# Machine-learning estimates for possibly hypothetical materials

With ML-r²SCAN, we obtain for Nb3La on amorphous Al2O3 with 2 O/nm² between them (remark: a learned potential made the glass) an ideal work of separation with unrelaxed surfaces of 2.70 J/m².

With ML-r²SCAN+rVV10 with HSE06 band edges, we obtain for MoSe₂ monolayer contacted by RhTe₂ (remark: this method failed a lab check) an n-type Schottky barrier of 0.99 eV.